Machine-learning estimates, not calculations

Compound  Space group  System  Functional  Remark  Result
zinc-blende SiGe  F-43m  O_Ge-V_Ge pair, an ordered alloy  ML-HSE06  shallow levels aren't counted  +1/0 thermodynamic level below the CBM 0.9 eV
Hf0.5Zr0.5O2 in hafnia's polar orthorhombic form, with Hf and Zr in alternate (001) planes  -  C on O's site next to P on Hf's site  estimated HSE06  -  binding energy when E_F lies at the conduction band's bottom 0.04 eV
α-quartz SiO2  -  C on Si's site next to Ga on O's site  estimated HSE06  -  charge-conserving binding energy for C_Si(-2) + Ga_O(-1) → C_Si–Ga_O(-3) 2.12 eV
wurtzite GaN  P63mc  F substituting for N adjacent to an extra Mn atom between lattice sites  ML-HSE06  -  neutral-state association energy 1 eV
bulk 2H-WSe2  -  +2 state of interstitially diffusing Ta  estimated HSE06  -  kinetic barrier to long-range diffusion 1.65 eV
4H-SiC  -  Pt on Si's site next to interstitial O  estimated HSE06  -  fixed-charge binding energy for Pt_Si(-2) + O_i(0) → Pt_Si–O_i(-2) 1 eV
bixbyite In2O3  -  Ca on In's site next to P on In's site  estimated HSE06  shallow levels aren't counted  +2/+1 charge-state transition energy above the VBM 0.33 eV
La2O3  P-3m1  interstitial rhenium diffusion, hexagonal, charge -1  surrogate HSE06  -  activation energy for migration 1.45 eV
tungstenite (WS2)  P63/mmc  nearest-neighbour configuration of Co at an interstitial site and Hf on the W sublattice  ML-estimated HSE06  -  Fermi-level-dependent binding energy at the valence band's top 0.6 eV
zinc-blende CdTe  -  complex of Ag on the Cd site and As substituting for Te  ML-estimated HSE06  shallow levels aren't counted  0/-1 charge-state transition energy above the VBM 0.62 eV
sinoite (Si2N2O)  -  As_N-Cu_i pair  ML-HSE06  -  complex binding energy with E_F at the conduction band's bottom 0.53 eV
monoclinic HfO2  -  Sn substituting for Hf with one H atom in an interstitial position as its nearest neighbour  ML-estimated HSE06  shallow levels aren't counted  (-1/-3) level measured from the valence band maximum 4.81 eV